Machine-learning estimates for possibly hypothetical materials (not calculations).

[ML-r²SCAN] Zr [P6_3/mmc, #194], isolated Bi solute atom: ΔH_sol (elemental solute reference) = -0.9 eV
[ML-HSE] CuMgKF6 (0 1 1) [C2/c, #15], from the bulk band edges: ionization potential = 9.8 eV
[ML-r²SCAN] IrFeB glass (atomic ratio Ir:Fe:B = 74:19:7) (remark: a learned potential made the glass): mass per unit volume = 15.4 g/cm^3
[ML-r²SCAN] RhNi3Sr2Sb4 [P-4m2, #115]: unscreened plasma frequency = 3.8 eV
[ML-r2SCAN+rVV10] Sb3SiSe6 [R3, #146], neutral silicon-site vacancy (VSi), Si-rich chemical potentials: defect formation enthalpy ΔHf = 0.5 eV
[ML-r2SCAN+rVV10 with HSE06 band edges] DyH2(111) [Fm-3m] on AlSb(111)B [F-43m], fit 3 (remark: this method failed a lab check; 4f levels left out): n-type Schottky barrier height = 0.9 eV
[ML-HSE06 with spin–orbit coupling] Zn0.625Mg0.375O/Ga0.5Al0.5N heterostructure, pseudomorphic on In0.25Al0.75N(10−10) (remark: this method failed a lab check): conduction-band edge of Al0.5Ga0.5N above that of Mg0.375Zn0.625O = 0.4 eV
[ML-r2SCAN+rVV10 with HSE06 band edges] Mo3Ga(100) [Pm-3n] on 4H SiC(10-10) (remark: this method failed a lab check): n-type Schottky barrier height = 1.6 eV
[ML-r2SCAN+rVV10] NbS2–monolayer h-BN interface: unrelaxed work of separation W_sep = 0.3 J m⁻²
[ML-r2SCAN+rVV10 with HSE06 band edges] As(0001)–monolayer TiS3 interface (remark: this method failed a lab check): n-type Schottky barrier height = 0.3 eV
[ML-r²SCAN] Zn5In [C2/m]: shear modulus = 18 GPa
[ML-HSE] amorphous Ge75Sc16La9 oxide (remark: a learned potential made the glass): estimated band gap (tail states included) = 4.8 eV
[ML-r²SCAN] Mg16.2Ta10.1Al9.7Si2.7O61.3 glass (remark: a learned potential made the glass): energy of formation (E_form) = -3.0 eV atom⁻¹
[ML-r²SCAN] AlBe9Co2 [P-6m2, #187]: bulk modulus K = 150 GPa
[ML-r²SCAN] Y3Mg4Sc3Ni2Pt2 [R-3]: unscreened plasma frequency = 2.4 eV
[an ML model of a dielectric-dependent hybrid with spin–orbit coupling] Ba0.5Ca0.5Hf0.25Sn0.75O3/K0.5Ag0.5SbO3 on NdScO3(001) (remark: this method failed a lab check): valence-band edge of Ba0.5Ca0.5Hf0.25Sn0.75O3 above that of K0.5Ag0.5SbO3 = -1.1 eV
[ML-r2SCAN+rVV10] I4mm BaSrTi2O6(110) [perovskite (100)] on Cmc21 Bi2GeO5(110), fit 3 (remark: this method failed a lab check): work of separation per unit area = 1.4 J m⁻²
[ML-r2SCAN+rVV10, without spin-orbit coupling, averaged at 300 K, over all directions] Ac2FeAlO6 [Fm-3m]: mean hole effective mass mh* = 1.9 m_0
[ML-r2SCAN+rVV10 with HSE06 band edges] YB12(110) [Fm-3m] on ErAuSn(100) [F-43m] (remark: this method failed a lab check; 4f levels left out): n-type Schottky barrier height = 0.3 eV
[ML-r2SCAN+rVV10] GaMgAgTe3 (1 0 -1) [Cm, #8]: ionization potential = 5.4 eV
[ML-r²SCAN] Sr8Ru4WTeO24 [C2/m]: ε_inf = 6.9
[ML-r²SCAN] MoZrB [Pnma, #62]: bulk resistivity at room temperature = 31 micro-ohm cm
[ML-r²SCAN] ZnNi3Sc3 [Cmcm, #63]: bulk modulus K = 112 GPa
[ML-r2SCAN+rVV10] amorphous Si81Mo19 oxide (remark: a learned potential made the glass): formation energy relative to the pure elements = -2.8 eV atom⁻¹
[ML-r²SCAN] Zr2SrCl5F5 [P1, #1] (remark: without LO-TO splitting): highest Γ-point phonon frequency = 579 cm-1
[ML-r2SCAN+U and HSE06] NaBaLa2C4O12F [P6_3/mmc, #194]: total (electronic + ionic) dielectric constant = 11
[ML-r²SCAN] amorphous Si39Sb9P52 (remark: a learned potential made the glass): total dielectric constant (electronic + ionic) = 13
[ML-r2SCAN+rVV10 with HSE06 band edges] PtSn(10-10) [P6_3/mmc] on BaTiO3(100) [P4mm] (remark: this method failed a lab check): n-type Schottky barrier height = 0.1 eV
[ML-r²SCAN] Au3PtSr2Ge4 [P-4m2, #115]: unscreened plasma frequency = 5.0 eV
[ML-r²SCAN] Ba3NaTaGa3O10 [R-3c]: formation energy from the elements = -2.6 eV atom⁻¹
[ML-DD-RSH-CAM] BiPS4 [Ibca, #73], bismuth-site tellurium (TeBi) (remark: further charges may be stable): (+/0) level relative to the valence band maximum = 1.6 eV
[ML-r2SCAN+rVV10] InAlBeKSe4 [P3m1, #156]: electron band mass = 0.5 m_0